Surrogate-model predictions

ferroelectric orthorhombic HfO2, In substituting for Hf adjacent to an extra C atom between lattice sites by surrogate HSE06 -> charge-conserving binding energy for In_Hf(-1) + C_i(+4) → In_Hf–C_i(+3) 1.24 eV